A fitted model's guesses for known or invented materials (not calculations)

| Formula | Symmetry | Case | Theory | Remark | Result |
|---|---|---|---|---|---|
| Li3Be2Ge2As13P2 | Cc | - | ML-r2SCAN+rVV10 | - | κL (avg., isotopically pure, 300 K, r2SCAN-BTE) 3.3 W m⁻¹ K⁻¹ |
| tetragonal CoGaSeY₂ | P4/nmm | - | ML-r2SCAN | - | plasma energy 2.58 eV |
| Ag (111) coating on rock salt-structured VN (110) | - | - | ML-r2SCAN+rVV10 | this method failed a lab check | work of interfacial separation per unit area 1.99 J/m2 |
| Mg3CdSe4 | P-43m | - | ML-r2SCAN and r2SCAN+rVV10 | - | ε(0) 7.2 |
| monoclinic CaGa₂O₅Pt | P2/m | - | ML-r2SCAN | - | shear modulus 57 GPa |
| K2NiSnTeSeS2 | P1 | - | ML-r2SCANh | - | estimated Eg 1.84 eV |
| amorphous S₀.₄₅Se₀.₃₉Nb₀.₁₆ | - | - | ML-r2SCAN with HSE06's shift | a learned potential made the glass; this method failed a lab check | estimated Tauc bandgap Eg 1.48 eV |
| triclinic AcLaLi₆Se₆ | P1̄ | neutral Li vacancy (VLi), Li-rich | ML-r2SCAN+rVV10 | - | ΔEf 3.11 eV |
| ZnSiN₂ (100)/NaTmS₂ (101̄4) interface | - | - | ML-r2SCAN+rVV10 with HSE06 band edges | 4f levels left out | valence-band edge of ZnSiN₂ above that of NaTmS₂ -0.29 eV |
| amorphous Ni₀.₇₆H₀.₂₄ (ρ = 2.646 g/cm³) | - | - | ML-r2SCAN+rVV10 | a learned potential made the glass | elastic modulus 198 GPa |
| tetragonal Cl₅NbRb₂S | I4mm | - | ML-r2SCAN+rVV10 | - | estimated Eg 2.01 eV |
| C6H6Ge2O2 | P21/c | - | ML-r2SCAN+rVV10 | - | shear modulus 7.8 GPa |
| YIn3 on O-terminated diamond(111) | - | - | ML-r2SCAN with HSE06 band edges | this method failed a lab check | φBn 4.43 eV |
| amorphous Ge3B4Te93 | - | - | ML-r2SCAN+rVV10 | a learned potential made the glass | ρ 5.59 g/cm³ |
| monoclinic CaGa₂O₆Si | P2₁/c | O self-interstitial (Oᵢ) | ML-HSE06 | further charges may be stable | (0/+) level relative to the valence band maximum 1.35 eV |
| orthorhombic Cs₂MnO₄Sb | Fddd | Cs diffusion via vacancies, ion charge: 1, path: the easiest | ML-r2SCAN+rVV10 on a learned potential's paths | - | migration energy 0.56 eV |
| hexagonal Cu₂MoV₃ | P6₃/mmc | - | ML-r2SCAN | - | plasma energy 2.94 eV |
| TaS₂ (0001)/YB₆ (111) junction | - | - | ML-r2SCAN+rVV10 | this method failed a lab check | interface separation energy 0.96 J/m2 |
| 2L-V₂AgTe₄ | - | - | ML-r2SCAN+rVV10 | this method failed a lab check | separation work 0.425 J/m2 |
| orthorhombic HoOCl (holmium oxychloride) | Pmmn | - | ML-r2SCAN | - | ε(0) 8.8 |
| TiPt8 on α-Ga2O3(0001) | - | - | ML-r2SCAN with HSE06 band edges | this method failed a lab check | φBn 1.02 eV |
| monoclinic AlGa₂InS₆ | Cm | - | ML-r2SCAN | without LO-TO splitting | highest optical phonon frequency at Γ 450 cm^-1 |
| monoclinic CaCo₃P₂ | C2/m | - | ML-r2SCAN, quasi-harmonic to first order | - | αV/3 at 300 K (r2SCAN) 11.0 ×10⁻⁶ K⁻¹ |
| tetragonal In₇S₃₂Sb₈Tl | P4̄ | - | ML-HSE06+D3 | - | estimated Eg 2.37 eV |